Learned estimates of DFT results:

[ML-r2SCAN+U] PaMn2ScO8 (C2): electron effective mass m* = 3.1 m_0
[ML-DFT-r2SCAN] NbNdNaRbO5 (P4/nmm): electron effective mass m* = 0.90 m_0
[ML-r2SCAN+rVV10] Ca2AsS (P3m1): electron effective mass m* = 0.39 m_0
[ML-DFT-r2SCAN] AlIr2V2Si (Pm): electron effective mass m* = 0.46 m_0
[ML-r2SCAN+rVV10] Si6H8Ta2O6 (R3c): electron effective mass m* = 2.43 m_0
[ML-r2SCAN+rVV10] Ag2Ge3Cl8 (C2/m): electron effective mass m* = 0.63 m_0
[ML-DFT-r2SCAN] Ca3Si2S6(SH)2·2H2O (Cc): electron effective mass m* = 1.05 m_0
[ML-r2SCAN+rVV10] SrRbAs (P4/nmm): electron effective mass m* = 0.245 m_0
[ML-DFT-r2SCAN] VGaCa2O6 (P2_1/c): electron effective mass m* = 2.40 m_0
[ML-DFT-r2SCAN] RhPTe (Cmm2): electron effective mass m* = 0.62 m_0
[ML-r2SCAN+rVV10] CH6GeI3P3 (P2_1/c): electron effective mass m* = 0.93 m_0
[ML-DFT-r2SCAN] CuCa2O2Br (R-3m): electron effective mass m* = 1.05 m_0